Machine-learning estimates, not calculations

Within estimated r²SCAN+rVV10, R-3m NaErS2(0001) on P-3m1 MgBr2(0001) is found to have a work of separation of 0.23 J/m². Within estimated r²SCAN+rVV10, Pbam Ru5Si3(010) on R32 Ni3Se2(10-11) is found to have a work of separation of 2.31 J/m². P4/mmm Ba2Nb5O9(001) on Im-3m W(110) was studied in estimated r²SCAN+rVV10, where its work of separation equals 2 J/m². Within estimated r²SCAN+rVV10, Pm-3m AuZn(100) on I-42d CuInS2(110) (remark: this method failed a lab check: work of separation) is found to have a work of separation of 1.32 J/m². Within estimated r²SCAN+rVV10, Pmmn Cu3Al(001) on Fm-3m Co2FeSi(110) is found to have a work of separation of 3.34 J/m². P-62m Pt2Ge(10-10) on P63/mmc Be(10-10) was studied in estimated r²SCAN+rVV10, where its work of separation equals 4.13 J/m². Within estimated r²SCAN+rVV10, P63/mmc Ru(10-10) on Cmmm BiTi8O7(010) is found to have a work of separation of 3.67 J/m². Within estimated r²SCAN+rVV10, Fd-3m Si(110) on F-43m CdTe(100) is found to have a work of separation of 1.22 J/m². Within estimated r²SCAN+rVV10, Immm Li2PdO2(001) on Pnma SrH2(100) is found to have a work of separation of 0.95 J/m². Pna21 CdP2(100) on P41212 MgAs4(100) was studied in estimated r²SCAN+rVV10, where its work of separation equals 0.82 J/m². Within estimated r²SCAN+rVV10, a Mo(110) coating on Ta2O5(110) (remark: this method failed a lab check: a work of adhesion's change between two substrates) is found to have a work of separation of 1.68 J/m². Within estimated r²SCAN+rVV10, P4/nmm WO3(001) on P-4m2 Si3Ge(112) [diamond structure (110)] is found to have a work of separation of 1.5 J/m². Pm-3m YMg(110) on P63/mmc Ti3SiC2(0001) was studied in estimated r²SCAN+rVV10, where its work of separation equals 3.23 J/m². I41/amd MoB(001) on P63/mmc Mg(0001) was studied in estimated r²SCAN+rVV10, where its work of separation equals 2.52 J/m². Within estimated r²SCAN+rVV10, P213 CoSi(111) on Cmcm Y3Ge4(001) is found to have a work of separation of 2.87 J/m². Fm-3m PbSe(110) on Fd-3m La2Hf2O7(110) was studied in estimated r²SCAN+rVV10, where its work of separation equals 0.49 J/m².